Formula	Space group	System	Theory	Remark	Result
NiMgCu4	Cmmm	(010) surface	ML-r2SCAN	-	surface energy per unit area 1.5 J/m^2
amorphous SiO2/HfO2 gate stack with 10.9×10¹⁴ cations/cm² in its HoO_x dipole layer	-	-	ML-r2SCAN	a learned potential made the glass; this method failed a lab check; the HfO2 is largely crystalline	Vt shift -0.34 V
SnO2	P-3m1, #164	migration of the oxygen vacancy, ion charge: -2, path: the easiest	ML-HSE06 on a learned potential's paths	-	barrier height for migration 1.4 eV
R-3 ZnPdF6(0001) on P-3m1 MgAl2C2(0001)	-	-	ML-r2SCAN+rVV10 with HSE06 band edges	-	valence band offset Ev(ZnPdF6) − Ev(MgAl2C2) -2.8 eV
Pmn21 WTe2(001) on R3m MoSe2(0001)	-	-	ML-r2SCAN+rVV10	this method failed a lab check	interfacial work of separation 0.3 J/m^2
Ag3AsS4	Pmn21, #31	(010) surface plane	ML-r2SCAN+rVV10	-	ionization potential (IP) 5.7 eV
interface between Ga (010) and Nb2O5 (100) (B-type pentoxide type)	-	-	ML-r2SCAN+rVV10 with HSE06 band edges	-	barrier height ΦBn 0.3 eV
ordered TaTe1.5S0.5	P-1, #2	-	ML-r2SCAN+rVV10	-	ΔEf -0.6 eV atom⁻¹
LaRe2	P63/mmc, #194	-	ML-r2SCAN	-	plasma frequency 3.8 eV
Td-WTe2 contact to monolayer MoSSe (Se side down)	-	-	ML-r2SCAN+rVV10 with HSE06 band edges	this method failed a lab check	barrier height ΦBn 1.0 eV
ZrTi2C	Cmmm, #65	V_Zr (q = 0) center, Zr-rich limit	ML-r2SCAN	-	E_form 4.3 eV
Im-3m W(111) on F-43m ZnS(111)B, fit 3	-	-	ML-r2SCAN+rVV10	this method failed a lab check	interfacial work of separation 2.8 J/m^2
Th8MnAlN10	Imm2, #44	-	ML-r2SCAN	-	predicted band gap 0.0 eV
BaMgLa2O2F6	Pmma, #51	-	ML-r2SCAN, quasi-harmonic to first order	-	r2SCAN-calculated average linear thermal expansivity at room temperature 17 ppm/°C
PbHfxTi1−xO3 (x = 0.25)/KTaO3 heterojunction (substrate: KTaO3(001))	-	-	an ML model of a dielectric-dependent hybrid+SOC	this method failed a lab check	conduction band offset Ec(KTaO3) − Ec(PbHf0.25Ti0.75O3) 0.2 eV
SrTiO3	Amm2	Sr migration by the vacancy mechanism, charge: 2, path: the easiest	ML-HSE06 on a learned potential's paths	-	barrier height for migration 3.7 eV